Surrogate-model predictions

Within surrogate r2SCAN+rVV10, Fm-3m CoSi2(111) on P4_2/mnm SnO2(100) (remark: this method failed a lab check: work of separation) is found to have a work of separation per unit area of 1.94 J m⁻². P4/mmm TaRu(101) on Pnma Ir2Si(100) was studied in surrogate r2SCAN+rVV10, where its work of separation per unit area equals 5.07 J m⁻². Within surrogate r2SCAN+rVV10, Pm-3m CsBr(110) on F-43m ZnS(110) is found to have a work of separation per unit area of 0.31 J m⁻². Within surrogate r2SCAN+rVV10, P-3m1 PtSe2(0001) on P63/mmc LiO(10-10) (remark: this method failed a lab check: work of separation) is found to have a work of separation per unit area of 0.29 J m⁻². C2/m ZnV2O6(001) on Fm-3m K2Pt(111) was studied in surrogate r2SCAN+rVV10, where its work of separation per unit area equals 1 J m⁻². C2/m ZnV2O6(001) on Fm-3m GeTe(100) was studied in surrogate r2SCAN+rVV10, where its work of separation per unit area equals 0.26 J m⁻². Fm-3m LaSe(100) on Pnma PdGe(101) was studied in surrogate r2SCAN+rVV10, where its work of separation per unit area equals 1.77 J m⁻². Cmcm ZrTe5(010) on P6/mmm AlB2(0001) was studied in surrogate r2SCAN+rVV10, where its work of separation per unit area equals 0.63 J m⁻². Ca(111)/Sn-ended CaSnO3(010) was studied in surrogate r2SCAN+rVV10 (remark: this method failed a lab check: a work of adhesion's change between two substrates), where its interface separation energy equals 3.3 J m⁻². Within surrogate r2SCAN+rVV10, Zr(0001)/NiGe(011) (remark: this method has passed no lab check, and failed one on pairs that react) is found to have an interface separation energy of 3.75 J m⁻². P21/c Pd7Se2(10-1) on P4/nmm NdSF(001) was studied in surrogate r2SCAN+rVV10 (remark: this method failed a lab check: work of separation), where its work of separation per unit area equals 1.35 J m⁻². P-6m2 MoC(10-10) on Pm-3m SrHg(111) was studied in surrogate r2SCAN+rVV10, where its work of separation per unit area equals 2.03 J m⁻². Within surrogate r2SCAN+rVV10, P4/mmm TaRu(110) on Cmce P(010) (remark: this method failed a lab check: work of separation) is found to have a work of separation per unit area of 2.68 J m⁻². Within surrogate r2SCAN+rVV10, P4/mmm CoPt(100) on P-3m1 CaCd2As2(0001) (remark: this method failed a lab check: work of separation) is found to have a work of separation per unit area of 2.27 J m⁻². Pnma SrNbO3(010) on F-43m VFeSb(100) was studied in surrogate r2SCAN+rVV10 (remark: this method failed a lab check: work of separation), where its work of separation per unit area equals 2.34 J m⁻². Within surrogate r2SCAN+rVV10, P4/mmm CoPt(001) on Fd-3m Bi2Ir2O7(100) is found to have a work of separation per unit area of 2.18 J m⁻². Within surrogate r2SCAN+rVV10, Pmmn Ag3Sn(100) on Fm-3m TiN(100) is found to have a work of separation per unit area of 1.17 J m⁻². Within surrogate r2SCAN+rVV10, P4_2/mnm CrO2(100) on I-42d MgGeAs2(001) (remark: this method failed a lab check: work of separation) is found to have a work of separation per unit area of 1.28 J m⁻². Immm Nb3B4(001) on Pm-3m ScPd3(110) was studied in surrogate r2SCAN+rVV10, where its work of separation per unit area equals 4.04 J m⁻². Pnnm CuSe2(010) on F-43m BN(110) was studied in surrogate r2SCAN+rVV10 (remark: this method failed a lab check: work of separation), where its work of separation per unit area equals 0.41 J m⁻². Ti(0001)/B-ended VB2(0001) was studied in surrogate r2SCAN+rVV10 (remark: this method has passed no lab check, and failed one on pairs that react), where its interface separation energy equals 8.08 J m⁻². Within surrogate r2SCAN+rVV10, Fm-3m ScSe(100) on I4_1/amd Mo2N(001) is found to have a work of separation per unit area of 1.66 J m⁻². Within surrogate r2SCAN+rVV10, La(001)/Pd-ended PdCoO2(0001) (remark: this method has passed no lab check, and failed one on pairs that react) is found to have an interface separation energy of 4.42 J m⁻². Within surrogate r2SCAN+rVV10, P6/mmm MgB2(10-11) on Cmc2_1 WP2(021) is found to have a work of separation per unit area of 1.79 J m⁻².